# Predictions of a model fitted to DFT for materials that may not exist

With ML-r2SCAN, we obtain for a SrNiCuSi(01-18) slab (R3m) a work function of 3.3 eV.